Estimates for ideal, clean interfaces

crystal, theory, remark, work of separation [J/m²]
hexagonal ZnO(11-20) on a cubic Ar(110) substrate, ML-r²SCAN+rVV10, -, 0.16
orthorhombic Pt2Ge3(100) on a monoclinic MgV2O6(001) substrate, ML-r²SCAN+rVV10, this method failed a lab check: work of separation, 0.72
fcc Au(111) on a Mn5Si3-type Y5Si3(0001) substrate, ML-r²SCAN+rVV10, -, 3.19
L12 NbIr3(111) on a trigonal HfTe2(0001) substrate, ML-r²SCAN+rVV10, -, 1.17
bcc Mo(111) on a hexagonal V2AlC(0001) substrate, ML-r²SCAN+rVV10, -, 4.58
cubic LaSe(100) on a trigonal CaIr2P2(10-10) substrate, ML-r²SCAN+rVV10, this method failed a lab check: work of separation, 1.57
Pnma Co2Si(001) on Pm-3n Nb3Pt(100), ML-r²SCAN+rVV10, -, 4.67
cubic Nb3Al2C(100) on a tetragonal WB(001) substrate, ML-r²SCAN+rVV10, -, 4.14
hexagonal ZnO(10-10) on a pyroxene-type BiGaO3(100) substrate, ML-r²SCAN+rVV10, -, 1.6
TiSi2(021) [Cmcm] on an orthorhombic Pt2Ge3(100) substrate, ML-r²SCAN+rVV10, -, 2.82
tetragonal TiAl(110) on a cubic SnF3(100) substrate, ML-r²SCAN+rVV10, this method failed a lab check: work of separation, 2.29
tetragonal Zr9S2(001) on a SiO2(001) [I-42d] substrate, ML-r²SCAN+rVV10, this method failed a lab check: work of separation, 3.26
P42/mnm SnO2(100) on Fm-3m Na2O(110), ML-r²SCAN+rVV10, -, 1.39
L21 Co2FeAl(111) on a hexagonal PtSb(10-11) substrate, ML-r²SCAN+rVV10, -, 3.27
tetragonal YSi2(001) on a TaN(11-20) [P-62m] substrate, ML-r²SCAN+rVV10, -, 1.88
β′-TaRu(101) on a WC-type ZrTe(11-20) substrate, ML-r²SCAN+rVV10, -, 2.39
hexagonal NbB2(10-11) on a cubic BaF2(111) substrate, ML-r²SCAN+rVV10, this method failed a lab check: work of separation, 0.64
cubic SrPd2(110) on a hexagonal Mg(0001) substrate, ML-r²SCAN+rVV10, -, 2.3
Pm-3n V3Sn(100) on P21/c Pd7Se2(001), ML-r²SCAN+rVV10, -, 3.8
cubic FeRh(100) on a tetragonal AgGaS2(101) substrate, ML-r²SCAN+rVV10, this method failed a lab check: work of separation, 2.63
1T-PtTe2(0001) on a tetragonal AgGaSe2(101) substrate, ML-r²SCAN+rVV10, this method failed a lab check: work of separation, 0.35
Fm-3m RbH(100) on P4/nmm PrOI(001), ML-r²SCAN+rVV10, -, 0.15
rock-salt PaAs(100) on an α2-Ti3Al(0001) substrate, ML-r²SCAN+rVV10, -, 2.9
Bi(0001)–SiO2(111) (α-cristobalite structure) interface, ML-r²SCAN+rVV10, this method failed a lab check: a work of adhesion's change between two substrates, 0.3